Machine-learning estimates, not calculations

Compound & Functional & Remark & Work of separation [J/m2] \\
\hline
orthorhombic Ti$_{6}$Ge$_{5}$(110) on top of tetragonal In(001) & surrogate r2SCAN+rVV10 & - & 2 \\
hexagonal WC(11$\bar{2}$0) on top of cubic SrCl$_{2}$(110) & surrogate r2SCAN+rVV10 & this method failed a lab check: work of separation & 1.08 \\
cubic GaN(100) on top of orthorhombic GeAsSe(001) & surrogate r2SCAN+rVV10 & - & 0.56 \\
Cu(001) deposited on V$_{2}$C(110) & surrogate r2SCAN+rVV10 & this method has passed no lab check, and failed one on pairs that react & 3.52 \\
rhombohedral YOF(01$\bar{1}$2) on top of orthorhombic SrIn$_{2}$O$_{4}$(100) & surrogate r2SCAN+rVV10 & - & 1.06 \\
cubic Fe$_{3}$Al(100) on top of cubic YSb(100) & surrogate r2SCAN+rVV10 & - & 2.01 \\
cubic BeTe(110) on top of cubic Rb$_{2}$TeCl$_{6}$(110) & surrogate r2SCAN+rVV10 & - & 0.28 \\
hexagonal Zr(10$\bar{1}$0) on top of cubic Si(111) & surrogate r2SCAN+rVV10 & this method failed a lab check: work of separation & 3.63 \\